a-GaSiSe (atomic ratio Ga:Si:Se = 38:12:50) | ML-r²SCAN+D3 (remark: a learned potential made the glass) | predicted gap without tail states 1.95 eV
amorphous As53Al32Mg15 oxide | ML-r²SCAN (remark: a learned potential made the glass) | predicted band gap including tail states 3.52 eV
a-SiTeSeS (atomic ratio Si:Te:Se:S = 23:25:38:14) | ML-r²SCAN+D3 (remark: a learned potential made the glass) | predicted gap without tail states 1.64 eV
a-La–Si–O–N (20.1 at.% La, 19.3 at.% Si, 44.2 at.% O and 16.4 at.% N) | ML-HSE (remark: a learned potential made the glass) | predicted band gap including tail states 4.24 eV
a-AsSbSe (atomic ratio As:Sb:Se = 10:12:78) | ML-HSE (remark: a learned potential made the glass) | predicted gap without tail states 1.78 eV
a-GaGeTe (atomic ratio Ga:Ge:Te = 17:29:54) | ML-HSE (remark: a learned potential made the glass) | predicted gap without tail states 1.39 eV
a-GaSbS (atomic ratio Ga:Sb:S = 13:37:50) | ML-HSE (remark: a learned potential made the glass) | predicted gap without tail states 1.86 eV
a-La–Si–O–N (28.4 at.% La, 12.8 at.% Si, 40 at.% O and 18.8 at.% N) | ML-HSE (remark: a learned potential made the glass) | predicted band gap including tail states 3.73 eV
a-Si–Sc–Y–O–N (15.8 at.% Si, 14.6 at.% Sc, 10.2 at.% Y, 40.4 at.% O and 19 at.% N) | ML-HSE (remark: a learned potential made the glass) | predicted band gap including tail states 4.15 eV
amorphous Ge19Se60S21 | ML-r²SCAN+D3 (remark: a learned potential made the glass) | predicted gap without tail states 1.90 eV
a-Si–La–Ta–O (24.5 at.% Si, 6.8 at.% La, 2.7 at.% Ta and 66 at.% O) | ML-r²SCAN (remark: a learned potential made the glass) | predicted band gap including tail states 4.32 eV
a-AsTe (atomic ratio As:Te = 76:24) | ML-r²SCAN+D3 (remark: a learned potential made the glass) | predicted gap without tail states 1.12 eV
amorphous Ge40Bi17Si7Te25S11 | ML-HSE (remark: a learned potential made the glass) | predicted gap without tail states 1.41 eV
amorphous Si62Ga16S22 | ML-r²SCAN+D3 (remark: a learned potential made the glass) | predicted gap without tail states 1.69 eV
a-GeAsSeS (atomic ratio Ge:As:Se:S = 4:41:48:7) | ML-HSE (remark: a learned potential made the glass) | predicted gap without tail states 2.22 eV
a-GaGeAsTeS (atomic ratio Ga:Ge:As:Te:S = 21:10:24:17:28) | ML-r²SCAN+D3 (remark: a learned potential made the glass) | predicted gap without tail states 1.48 eV
amorphous Se90Sc10 oxide | ML-r²SCAN (remark: a learned potential made the glass) | predicted band gap including tail states 3.10 eV
a-Sr–Si–Ta–O (23.1 at.% Sr, 9.1 at.% Si, 7.6 at.% Ta and 60.2 at.% O) | ML-r²SCAN (remark: a learned potential made the glass) | predicted band gap including tail states 4.02 eV
amorphous Ge32Sb15Te53 | ML-r²SCAN+D3 (remark: a learned potential made the glass) | predicted gap without tail states 0.95 eV
amorphous Si51Sc33Ta16 oxide | ML-r²SCAN (remark: a learned potential made the glass) | predicted band gap including tail states 4.08 eV
amorphous Si82Mg10Sc8 oxynitride with 15% N | ML-r²SCAN (remark: a learned potential made the glass) | predicted band gap including tail states 3.60 eV
amorphous Si77Mg16Al7 oxide | ML-r²SCAN (remark: a learned potential made the glass) | predicted band gap including tail states 4.61 eV
a-Al–Y–Si–Sc–O (17.6 at.% Al, 9.6 at.% Y, 8.8 at.% Si, 2.3 at.% Sc and 61.8 at.% O) | ML-HSE (remark: a learned potential made the glass) | predicted band gap including tail states 5.53 eV
amorphous Si38Ga6S56 | ML-r²SCAN+D3 (remark: a learned potential made the glass) | predicted gap without tail states 2.40 eV
a-GeSiSbS (atomic ratio Ge:Si:Sb:S = 5:12:20:63) | ML-r²SCAN+D3 (remark: a learned potential made the glass) | predicted gap without tail states 2.25 eV
amorphous La70Ta18Si12 oxide | ML-r²SCAN (remark: a learned potential made the glass) | predicted band gap including tail states 4.10 eV
a-GeSiTeSe (atomic ratio Ge:Si:Te:Se = 48:11:20:21) | ML-HSE (remark: a learned potential made the glass) | predicted gap without tail states 1.51 eV
a-GeSiTe (atomic ratio Ge:Si:Te = 21:19:60) | ML-r²SCAN+D3 (remark: a learned potential made the glass) | predicted gap without tail states 1.11 eV
a-Si–Ta–Y–O–N (25.4 at.% Si, 6 at.% Ta, 3.9 at.% Y, 51.2 at.% O and 13.6 at.% N) | ML-HSE (remark: a learned potential made the glass) | predicted band gap including tail states 3.89 eV
a-SiSbTeSe (atomic ratio Si:Sb:Te:Se = 18:12:24:46) | ML-r²SCAN+D3 (remark: a learned potential made the glass) | predicted gap without tail states 1.58 eV
a-GeSiSbSe (atomic ratio Ge:Si:Sb:Se = 39:6:18:37) | ML-HSE (remark: a learned potential made the glass) | predicted gap without tail states 1.53 eV
a-La–Si–O (21 at.% La, 15.8 at.% Si and 63.2 at.% O) | ML-r²SCAN (remark: a learned potential made the glass) | predicted band gap including tail states 4.47 eV